| formula | symmetry | method | ε_2^inter(0.75 eV) |
|---|---|---|---|
| Y₉ZnGa₆Cu₆Ag₄ | P-6m2 | ML-r²SCAN | 46.2 |
| SrPt₂CoAl | I-4m2 | ML-r²SCAN | 38.9 |
| Ca₃Zn₂Cr₂P₄Ru₂ | P4/nmm | ML-r²SCAN | 19.6 |
| ZnGaP₄PdRh₈ | P-3m1 | ML-r²SCAN | 35.8 |
| SrZn₃Sn | Cmcm | ML-r²SCAN | 29.1 |
| LaTi₂Au₂Te₃ | Amm2 | ML-r²SCAN | 17.5 |
| Ni3Ga2Ge | Cmmm | ML-r²SCAN | 24.4 |
| ScMn4NiPt3Rh8 | Pmmm | ML-r²SCAN | 73 |
| Mg₃Zn₁₆In₃Ga₈Cu₆ | P3m1 | ML-r²SCAN | 100 |
| Nb₄Zn | I4/mmm | ML-r²SCAN | 61 |
| RhPtSi₂ | Pmc2₁ | ML-r²SCAN | 7.1 |
| NiRhIrLa | F-43m | ML-r²SCAN | 67 |
| La3Au2As3 | Cmcm | ML-r²SCAN | 10.3 |
| Mg₄Ni₂Sr | R-3m | ML-r²SCAN | 42.3 |
| SnCuAl2 | Cmcm | ML-r²SCAN | 80 |
| Y₂Zn₅CrIr₅Pt₄ | Fmmm | ML-r²SCAN | 54 |
| Al5NiGePd9 | P1 | ML-r²SCAN | 54 |
| Y₂Al₂Sb₂Pd₃Pt₃ | I4/mmm | ML-r²SCAN | 40.4 |
| Ag₉Zn₄ | I4/m | ML-r²SCAN | 27.6 |
| Ba2Rh4GaAs3 | P-4m2 | ML-r²SCAN | 42.6 |
| Ta₃Nb₂Pt | P4/mmm | ML-r²SCAN | 74 |
| V3Co4Sn3 | P3m1 | ML-r²SCAN | 23.8 |
| Mo₂PSb₂ | R-3m | ML-r²SCAN+rVV10 | 20.0 |
| Y6MgTi19Se12O2 | P4/mbm | ML-r²SCAN | 35.2 |
| Y₅MgGa₄ | P4/mmm | ML-r²SCAN | 22.8 |
| Ca₂Zr₂₄InSi₆ | P1 | ML-r²SCAN | 56 |
| MgTa₂Pt₉ | I4/mmm | ML-r²SCAN | 28.0 |
| Sc₂Y₂Ir₄B | I4/mmm | ML-r²SCAN | 31.1 |
| WRhIrSi | F-43m | ML-r²SCAN | 14.3 |
| Al₆Ga₆Re₅Pt₅ | P4₃32 | ML-r²SCAN | 31.0 |
| Sn₂FeAl | P4mm | ML-r²SCAN | 56 |
| SbCo₂Al₃ | P4/mmm | ML-r²SCAN | 34.7 |